# Machine-learning estimates for real and hypothetical materials (not calculations)

Compound	Symmetry	Case	Functional	Remark	Result
AlAs0.8125P0.1875–Al0.6875Ga0.3125As0.875Sb0.125 heterointerface, pseudomorphic on GaAs(001)	-	-	ML-HSE06 with spin–orbit coupling	this method failed a lab check	VBO (AlAs0.8125P0.1875 relative to Al0.6875Ga0.3125As0.875Sb0.125) -0.5 eV
trigonal Pd3P2S8(0001)/trigonal BeF2(10-11)	-	-	ML-r²SCAN+rVV10 with HSE06 band edges	-	VBO (Pd3P2S8 relative to BeF2) 5.0 eV
Sr2VAs3	Cmcm	-	ML-r2SCAN meta-GGA	-	modulus of elasticity in shear 27 GPa
Rh(Pd) alloy at 550 K	-	-	ML-r2SCAN meta-GGA	-	grain boundary segregation free energy -0.2 eV
iron (Fe)	Im-3m	single molybdenum impurity atom	ML-r2SCAN meta-GGA	-	solution enthalpy referenced to the pure solute element 0.4 eV
PrRbS4	P4/nbm	(221) slab	ML-r²SCAN+rVV10	-	surface formation energy 0.6 J/m²
In0.6875Al0.3125As0.5P0.5–In0.25Al0.75P heterointerface, pseudomorphic on GaAs(001)	-	-	ML-HSE06 with spin–orbit coupling	this method failed a lab check	CBO (In0.25Al0.75P relative to In0.6875Al0.3125As0.5P0.5) -0.1 eV
La2NO	I41/amd	-	ML-r2SCAN meta-GGA	-	bulk modulus B_0 131 GPa